largely disordered Re3Ca on amorphous Al2O3
functional: ML-r2SCAN
remark: a learned potential made the glass; this method failed a lab check
effective work function: 3.4 eV

Zr4CuSn4Sb4Te3 (P-3m1, no. 164)
functional: ML-r2SCAN+rVV10
estimated band gap: 0.0 eV

C12H10I3N2Sb (P-1, no. 2), vacancy on the I sublattice (V_I), growth conditions most conducive to defect formation
functional: ML-r2SCAN with HSE06 band edges
remark: further charges may be stable
formation energy with Fermi level in mid gap: 1.3 eV

orthorhombic LaInO3 (001) deposited on hexagonal MoTe2 (0001)
functional: ML-r2SCAN+rVV10 with HSE06 band edges
valence offset (film less substrate): -1.3 eV

melt-quenched amorphous Sr-Ge-Hf-Si-O-N (cation ratio Sr:Ge:Hf:Si = 34:31:29:6, N/(N+O) = 0.17)
functional: ML-r2SCAN+rVV10
remark: a learned potential made the glass
Young's modulus: 83 GPa

ML ZrNCl/Ag (111)
functional: ML-r2SCAN+rVV10
unrelaxed work of separation: 0.4 J/m²

Tl2Zn4Ga2Si (P-6m2, no. 187)
functional: ML-r2SCAN
estimated band gap: 0.0 eV

K2Cu2P2S6 (C2/m, no. 12)
functional: ML-r2SCAN+rVV10
electron effective mass: 0.6 electron masses

melt-quenched amorphous gallium zinc indium oxide (Ga0.44Zn0.32In0.24O1.34)
functional: ML-r2SCAN+rVV10
remark: a learned potential made the glass
density: 5.8 g/cm³

hexagonal LaSeF (10-10) covered by tetragonal TiAl (001)
functional: ML-r2SCAN+rVV10 with HSE06 band edges
remark: this method failed a lab check
electron barrier: 0.2 eV

Ba3RaSi4O12 (I4/mmm)
functional: ML-r2SCAN
electron effective mass: 0.5 electron masses

Ba3TiS5 (C2, no. 5)
functional: ML-r2SCAN and r2SCAN+rVV10
static dielectric constant: 16

ordered CdSe0.75S0.25 (Pmn21, no. 31), N substituting for S (N_S)
functional: an ML model of the study of a defect (r2SCAN+rVV10, against HSE06's band edges)
remark: further charges may be stable
defect's formation energy in mid-gap, under the growth that favours it: 2.9 eV

SiP4S8 (I-4)
functional: ML-r2SCAN+rVV10
formation energy: -0.2 eV per atom

RbSi (P-43n, no. 218)
functional: ML-r2SCAN
electron effective mass: 1.0 electron masses

Sc4Ru2PdSn (R-3m, no. 166), (01-15) face
functional: ML-r2SCAN
work function: 3.6 eV

ordered GaTe0.5S2.5 (P1, no. 1), (2-21) face, from the bulk band edges
functional: ML-r2SCAN+rVV10
ionization energy: 6.1 eV

TlPb2Mg2V3O12 (I41/acd)
functional: ML-r2SCAN+U and HSE06
static dielectric constant: 21

AgMg2GaS4 (I-42m, no. 121), vacancy on the S sublattice (V_S), growth conditions most conducive to defect formation
functional: ML-r2SCAN with HSE06 band edges
remark: further charges may be stable
formation energy with Fermi level in mid gap: 2.6 eV

Rb3KW2S8 (P-3m1)
functional: ML-r2SCAN
bulk modulus: 15 GPa

Sc7Sb5Pt2S9 (P42/mnm)
functional: ML-r2SCAN+rVV10, from the Fermi surface
mean plasma frequency: 3.1 eV

ScTaPt4 (C2/m, no. 12)
functional: ML-r2SCAN+rVV10
bulk modulus: 227 GPa

Ba4Mg2RhCu (P-6m2, no. 187), (10-10) face
functional: ML-r2SCAN
work function: 2.3 eV

I4/mmm TaNi2(110) on F-43m BeTe(100)
functional: ML-r2SCAN+rVV10 with HSE06 band edges
remark: this method failed a lab check
electron barrier: 1.9 eV

GeBS4 (I-4, no. 82)
functional: ML-r2SCAN
static dielectric constant: 8

C9H10BrF2NPd (P-1, no. 2)
functional: ML-r2SCAN+rVV10
hole mass: 13 m_e

KCuSiC2 (C2/c, no. 15)
functional: ML-r2SCAN
formation energy: 0.0 eV per atom

LaYSc6Mn3Si9 (Pmm2, no. 25)
functional: ML-r2SCAN
estimated band gap: 0.0 eV

a-Be0.6Zr0.4O1.4/GaN interface
functional: ML-r2SCAN with hybrid band edges
remark: a learned potential made the glass; this method failed a lab check
electron barrier: 1.9 eV

MgS0.4375Se0.5625/AlAs0.8125P0.1875 on GaAs(001)
functional: ML-HSE06 + spin-orbit coupling
remark: this method failed a lab check
hole barrier from the first layer into the second: -1.6 eV

Re (0001) on top of anti-rutile-type Ti2N (101)
functional: ML-r2SCAN+rVV10
remark: this method failed a lab check
work of separation: 3.7 J/m²

rhombohedral CdCl2 (0001) deposited on rhombohedral BaTiO3 (11-20)
functional: ML-r2SCAN+rVV10 with HSE06 band edges
valence offset (film less substrate): -2.0 eV